The following values are all machine-learning estimates of the named functional's results, rather than calculations or measurements. Some random noise has been added.

The ML-HSE06 prediction for the neutral-pair binding energy (positive when the pair is more stable than its separate neutral parts) of an interstitial Cl atom paired with substitutional As at nearest-neighbour distance in germanium is 1.02 eV.
ML-r2SCAN predicts the segregation energy (final minus initial energy as the dopant leaves the semiconductor interior for the best interface site) for a single Zr interstitial at the Ge(111) face beneath a layer of NiSi (remark: an idealized interface) to be -2.5 eV.
Note that the ML-HSE06 pair stabilization energy (energy saved by combining two neutral defects into a neutral complex) for H on the N sublattice and the Pt-on-Ga substitution on neighbouring sites in wurtzite GaN is 3.0 eV.
In ML-r2SCAN, the relaxed work of separation (cost per unit area of detaching the film, with the impurity on the more favourable face) associated with the interface between Pd(111) and IrO2(110) (rutile structure) containing Cl at a dose of 1.0e15 cm^-2 (remark: not checked against measurements) is 0.9 J/m2.
